Predictions of a model fitted to DFT for materials that may not exist

antifluorite Mg$_{2}$C, V$_{\mathrm{C}}$ / ML-HSE06 (remark: further charges may be stable) / transition level above valence band (+1/0): 1.4 eV
PdCu/silicon(110) Schottky junction, with interfacial Ag / ML-r2SCAN with HSE06 band edges (remark: this method failed a lab check) / electron barrier: 0.6 eV
Sc2ZrZn5 (space group Amm2) / ML-r²SCAN / plasma frequency: 3.2 eV
Li$_{3}$Si$_{2}$ (space group P4/mbm, tetragonal) / ML-r²SCAN / mean linear thermal expansion at 300 K: 26 ppm/K
Zn$_{3}$CuNi$_{2}$ (space group P4/mmm, tetragonal) / ML-r²SCAN / plasma frequency: 6.6 eV
Fe2Pd3Pt2 (space group P2), (10-1) surface / ML-r²SCAN / surface energy: 1.8 J/m²
CrYBa$_{3}$O$_{6}$ (space group R-3c, rhombohedral) / ML-r²SCAN / static permittivity: 16
Al$_{0.25}$In$_{0.75}$P/Al$_{0.75}$In$_{0.25}$As interface on a (001) InP substrate / ML-HSE06 with spin–orbit coupling (remark: this method failed a lab check) / hole barrier from the first layer into the second: -0.2 eV
amorphous Co53B30Fe17 / ML-r²SCAN (remark: a learned potential made the glass) / density: 7.9 g/cm³
amorphous Sc43Al31Si26 oxide / ML-r²SCAN (remark: a learned potential made the glass) / formation energy: -3.3 eV/atom
Fe$_{2}$Al$_{2}$ZrMg$_{3}$ (space group P3m1, trigonal) / ML-r²SCAN / estimated band gap: 0.0 eV
PuNp$_{2}$Rb$_{3}$Se$_{6}$ (space group C2/m, monoclinic) / ML-r2SCAN+rVV10 / mean electron mass: 9 electron masses
Pd2GaAlGe4Ir4Te6 (space group P21), (20-1) surface / ML-r2SCAN+rVV10 / ionization potential: 5.0 eV
Bi2TeSe5 (space group Pm) / ML-r²SCAN / estimated band gap: 0.6 eV
tantalum(110)/lead(II) oxide (001) (litharge structure) / ML-r2SCAN+rVV10 (remark: this method failed a lab check) / work of separation: 1.0 J/m²
TiTaNa$_{21}$C$_{4}$N$_{7}$ (space group P6$_{3}$/m, hexagonal) / ML-r²SCAN / bulk modulus: 18 GPa
Ag$_{3}$CuZn$_{8}$Al$_{4}$S$_{16}$ (space group Pmn2$_{1}$, orthorhombic) / ML-r2SCAN+rVV10 / shear modulus: 29 GPa
AlLiC (space group Fddd, orthorhombic), V$_{\mathrm{C}}$, optimal growth conditions for forming the defect / ML-r2SCAN with HSE06 band edges (remark: further charges may be stable) / formation energy with Fermi level in mid gap: 1.7 eV
Li2O2 (space group P-62m), Cl on O's site / ML-HSE06 (remark: further charges may be stable) / transition level above valence band (+1/0): 1.0 eV
a-Ta-Si-Sb (44 at.% Si and 5 at.% Sb, balance Ta) / ML-r2SCAN+rVV10 (remark: a learned potential made the glass) / density: 11.2 g/cm³
SrSiTeO$_{6}$ (space group P312, trigonal) / ML-HSE06 / estimated band gap: 5.5 eV
Mg$_{3}$P$_{2}$ (space group Ia-3, cubic), V$_{\mathrm{Mg}}$, optimal growth conditions for forming the defect / ML-r2SCAN with HSE06 band edges (remark: further charges may be stable) / formation energy with Fermi level in mid gap: 2.6 eV
amorphous Hf54N25Si21 oxide / ML-r2SCAN+rVV10 (remark: a learned potential made the glass) / Young's modulus: 105 GPa
SrGaCH (space group P3m1, trigonal) / ML-r²SCAN / hole mass: 0.8 m_e
Mg2BV9C12 (space group P-3m1) / ML-r²SCAN / bulk modulus: 267 GPa
HfBa$_{3}$Se$_{5}$ (space group P4/mbm, tetragonal), (111) surface plane / an ML model of the study of adsorption in HSE06 (starting from r2SCAN+rVV10's structures) / adsorption energy of S by HSE06: -0.5 eV
VScO$_{4}$ (space group I4$_{1}$/amd, tetragonal), Cl$_{\mathrm{O}}$ / ML-HSE06 (remark: further charges may be stable) / transition level above valence band (+1/0): 2.9 eV
ordered Hg$_{0.125}$Zn$_{0.875}$Te (space group F-43m, cubic), Te$_{\mathrm{Hg}}$ / ML-r2SCAN+rVV10 with HSE06 band edges (remark: further charges may be stable) / transition level above valence band (+1/0): 0.4 eV
amorphous Sn55In22Al23 oxide / ML-r2SCAN+rVV10 (remark: a learned potential made the glass) / Young's modulus: 132 GPa
amorphous Ge47Sb22S20Te11 / ML-r2SCAN+rVV10 (remark: a learned potential made the glass) / density: 5.0 g/cm³
Al$_{3}$CuTe$_{5}$ (space group P1, triclinic) / ML-r2SCAN+rVV10 / bulk modulus: 39 GPa
Bi$_{0.5}$La$_{0.5}$LuO$_{3}$/barium zirconate interface on a (001) LaScO$_{3}$ substrate / an ML model of a dielectric-dependent hybrid with spin–orbit coupling (remark: this method failed a lab check) / hole barrier from the first layer into the second: 1.3 eV